Within an ML model of the study of adsorption in HSE06 (starting from r2SCAN's structures), the (11-20) surface of Bi2(CO3)3 (space group R3m) is found to have an adsorption energy of NH3 by HSE06 of -0.96 eV.

The (10-10) surface of YMg (space group P63/mmc) was studied in ML-RPBE, where its adsorption energy of H by RPBE equals -0.84 eV.

Within an ML model of the study of adsorption in HSE06+D4 (starting from r2SCAN's structures), the (10-10) facet of Hf5ZrC6 (space group P3m1) is found to have an adsorption energy of H by HSE06+D4 of -1.33 eV.

Within an ML model of the study of adsorption in HSE06+D4 (starting from r2SCAN's structures), the (100) facet of ScPt2Al4 (space group Pnma) is found to have an adsorption energy of COOH by HSE06+D4 of -2.12 eV.

Within an ML model of the study of adsorption in HSE06+D4 (starting from r2SCAN's structures), the (001) surface of ZrBS (space group P4/nmm) is found to have an adsorption energy of H by HSE06+D4 of 0.78 eV.

The (021) facet of W4Ni2Rh3Ir7 (space group Pm) was studied in ML-BEEF-vdW, on RPBE's structures, where its adsorption energy of C by BEEF-vdW equals 1.46 eV.

Within ML-r²SCAN, the (10-1) facet of Hf3Sc3CuNi2Ir3 (space group C2) is found to have an adsorption energy of C by r2SCAN of 1.48 eV.

The (107) facet of Ti2Ta2Pt (space group I4/mmm) was studied in ML-RPBE, where its adsorption energy of N by RPBE equals -2.78 eV.

Within an ML model of the study of adsorption in HSE06 (starting from r2SCAN's structures), the (10-12) facet of Ta5O6 (space group P6_3/mcm) is found to have an adsorption energy of S by HSE06 of -2.99 eV.

Within ML-RPBE, the (011) surface of Dy3Ag6Sn5 (space group Immm) is found to have an adsorption energy of H by RPBE of -0.10 eV.

Within ML-RPBE, the (11-1) surface of CoMn2Te4 (space group C2/m) is found to have an adsorption energy of S by RPBE of 0.34 eV.

The (112) facet of Ta3B4 (space group Immm) was studied in ML-RPBE, where its adsorption energy of H by RPBE equals -0.29 eV.

The (113) facet of ScCu5Si3 (space group Cmcm) was studied in ML-RPBE, where its adsorption energy of N by RPBE equals -0.45 eV.

Within an ML model of the study of adsorption in HSE06+D4 (starting from r2SCAN's structures), the (100) facet of cadmium diarsenide (space group P2_1/c) is found to have an adsorption energy of O by HSE06+D4 of 1.23 eV.

Within ML-r²SCAN, the (10-11) facet of manganese diboride (space group P6/mmm) is found to have an adsorption energy of S by r2SCAN of -1.36 eV.

The (001) surface of YFe5Ge (space group P4/nmm) was studied in ML-r²SCAN, where its adsorption energy of N by r2SCAN equals -1.62 eV.

Within ML-r²SCAN, the (31-1) facet of Ce2Ti2N3 (space group C2/m) is found to have an adsorption energy of H by r2SCAN of -0.96 eV.

Within ML-r²SCAN, the (0001) surface of Ti3Al4C6 (space group R-3m) is found to have an adsorption energy of OH by r2SCAN of -0.52 eV.

Within an ML model of the study of adsorption in HSE06+D4 (starting from r2SCAN's structures), the (112) surface of In6Au5 (space group C2/c) is found to have an adsorption energy of H by HSE06+D4 of 0.10 eV.

The (112) surface of Pu3TiC4 (space group P4/mmm) was studied in ML-r²SCAN, where its adsorption energy of H by r2SCAN equals -1.02 eV.

The (01-11) facet of Zr6AlCN (space group R-3m) was studied in ML-RPBE, where its adsorption energy of CO by RPBE equals -3.01 eV.

The (10-1) facet of Pd5Ga7 (space group C2/m) was studied in ML-RPBE, where its adsorption energy of H by RPBE equals 0.17 eV.

The (110) facet of Sn2AgAs (space group Fm-3m) was studied in ML-RPBE, where its adsorption energy of COOH by RPBE equals 0.11 eV.

Within an ML model of the study of adsorption in HSE06 (starting from r2SCAN's structures), the (110) facet of Ba3Ta2O5N2 (space group Cmc2_1) is found to have an adsorption energy of S by HSE06 of -0.79 eV.